Machine-learning estimates, not calculations

estimated r2SCAN+rVV10 run on CuAl2(101) (I4/mcm) with a Bi4Se3(0001) (R-3m) overlayer finished: work per unit area to separate the interface into two free surfaces = 0.74 J m⁻²
estimated r2SCAN+rVV10 run on TaO2(101) (P42/mnm) with a Sr(0001) (P63/mmc) overlayer finished: work per unit area to separate the interface into two free surfaces = 1.53 J m⁻²